Surrogate-model predictions

o-HfO2 (space group Pca21), Si on the Hf site complexed with I on the O site | estimated HSE06 (remark: shallow levels aren't counted) | transition level ε(+3/+1) measured from the VBM: 1.17 eV
zinc-blende BN, Cl interstitial complexed with Ca on the B site | ML-predicted HSE06 (remark: shallow levels aren't counted) | transition level ε(0/−1) measured from the VBM: 4.52 eV
zinc-blende GaAs (space group F-43m), Al on Ga's site next to a vacancy of Ga | ML-estimated HSE06 (remark: shallow levels aren't counted) | transition level ε(−1/−2) measured from the VBM: 0.45 eV
AlN, Na interstitial complexed with an Al antisite on the N site | surrogate HSE06 (remark: shallow levels aren't counted) | transition level ε(+1/0) measured from the VBM: 3.44 eV
4H-SiC, N interstitial complexed with Mg on the Si site | estimated HSE06 (remark: shallow levels aren't counted) | transition level ε(+1/0) measured from the VBM: 0.57 eV
alpha-Al2O3 (space group R-3c), Ti on the Al site complexed with Na on the Al site | ML-HSE06 (remark: shallow levels aren't counted) | transition level ε(−1/−2) measured from the VBM: 5.16 eV